Estimates, from a fitted model

compound | ML-estimated band gap energy [electron volts]
Ge0.08Pb0.92Se | 0.23
Li2Ho2Ti3O10 | 3.6
CsSnBr2.68Cl0.32 | 1.9
In0.53Ga0.37Al0.085Ge0.015As | 0.9
OsSe3 | 0.63
Ta2K3FSe11 | 1.7
W4VO14 | 2.1
orthorhombic Ba2.18La0.82Sn0.67Sb2.33Se8 (Pnma) | 1.1